Estimates, from a fitted model

Columns: ML-estimated bandgap [electronvolts]; ML-estimated formation enthalpy [eV/atom]
RuPt₀.₀₅S₁.₉: 1.32 -0.67
ZnS₀.₉₉Te₀.₀₁: 3.58 -1.05
CdS₀.₂₉Te₀.₇₁: 1.49 -0.57
Zn₃H₂C₂O₈: 4.95 -1.58
Cs₁.₉₈K₀.₀₂MgSn₃Se₈: 1.93 -0.85
orthorhombic Y₄InGaS₉ (Aea2, orthorhombic): 2.71 -1.84
rhombohedral CrSnS₃ (R3̄, rhombohedral): 0.90 -0.70
ZnCd3(OBr2)2: 3.15 -1.22
BaPt0.02Ti0.98S3: 0.28 -1.89
Li₆AsS₅I: 2.60 -1.11
La2ZnHgS5: 2.43 -1.64
BaPTe₃: 1.71 -0.87
Cd₃(SF)₂: 2.88 -1.44
BaAg₁.₂Cu₀.₈SiSe₄: 2.20 -0.92
Al1.98V0.02O3 (Pna21): 4.64 -3.43
orthorhombic EuNaAsSe₄ (Ama2, orthorhombic): 1.44 -1.03
Na₂In₂GeS₁.₈Te₄.₂: 1.86 -0.61
HgGe₀.₀₈P₁.₉₂: 1.14 -0.04
La₃Ni₂Sb₃O₁₄: 3.17 -2.42
Pb₀.₇₄Ag₀.₂₆Se: 0.28 -0.40
Ce₀.₉₁Sm₀.₀₉O₁.₉: 3.19 -3.81
Li₂PtSe₂: 1.27 -0.92
In₃ErSe₃S₃: 1.24 -1.08
K2BeSi5O12 (Ia-3d): 7.35 -3.04